# Estimates from a network trained on simulations for real and hypothetical materials

ML-r2SCAN and r2SCAN+rVV10 run on trigonal palladium disulfide (PdS2) (space group P-3m1, trigonal) finished: static dielectric constant κ = 27
ML-r²SCAN run on triclinic Li2Zr3S6 (space group P-1, triclinic) finished: modulus of rigidity = 37 GPa
ML-r2SCAN with HSE06 band edges run on Na/ZnO (000-1) contact (remark: this method failed a lab check) finished: n-type Schottky barrier = 0.3 eV
ML-r2SCAN+rVV10 run on K4MgSb2 (space group R-3m), (0001) surface finished: E_surf = 0.2 J m-2